Neither calculated nor measured, every value below is a machine-learned model's estimate of what the named method would find. Some random noise has been added.

Within ML-r2SCAN+rVV10, the relaxed film-substrate work of separation for Cu(001) in contact with rhombohedral oxyfluoride-structured YOF(0001) across an interface containing 2.7 atoms/nm² of B (remark: this method failed a lab check: a work of adhesion's change between two substrates) comes to 0.6 J m⁻².
Here the impurity-modified work of separation for the Al(001)/Ga2O3(010) (β-gallia type) stack with B impurities at 5.8e14 cm⁻² between the layers (remark: not checked against measurements) is given by ML-r2SCAN as 1.71 J m⁻².
Modelling the B–C complex (B<sub>i</sub>–C<sub>As</sub>) in aluminum arsenide (AlAs) with ML-HSE06, one finds that the association energy for neutral defects (isolated defects minus complex) is about 3.6 eV.
When C on Sb's site next to interstitial W in zinc-blende GaSb (F-43m) is treated with ML-HSE06, the binding energy (positive if they attract) (between neutral defects) is 1.5 eV.
Modelling H at an interstitial site at the interface that SiGe(100) forms with Cr3Ge (remark: an idealized interface) with ML-r2SCAN, one finds that the best-site segregation energy (interface minus semiconductor interior) is -1.2 eV.
ML-r2SCAN puts the segregation energy per atom (most stable interface position minus a position inside the semiconductor) for an extra Ag atom between lattice sites at the plane of contact between NbAl3 and Si(100) (remark: an idealized interface) at -0.90 eV.
